Compound, Symmetry, Method, Estimated band gap [eV]
Lu6IrO12, R-3, ML-r2SCAN, 0.8